Rough figures, taken from calculations and perturbed at random

{"formula": "SiC", "sg": "P63mc", "case": "Al migration by the interstitial mechanism, 4H, charge +3", "xc": "approximate r²SCAN", "migration barrier (within the (0 0 1) plane) [eV]": 2.3}
{"formula": "diamond-cubic C", "case": "In_i diffusion, singly positive", "xc": "approximate r²SCAN", "remark": "In r2SCAN a form with the displaced host atom further from the guest, or the host further rearranged, lies up to 0.6 eV below the lowest compact form; At the highest saddle the closed shell isn't the lowest electronic state; If the spin changes on the way, to 2 unpaired electrons, the barrier in r2SCAN could be as low as 4.68 eV; If the spin changes on the way, to 2 unpaired electrons, the barrier in HSE06 could be as low as 4.81 eV", "migration barrier (in all three dimensions) [eV]": 4.25}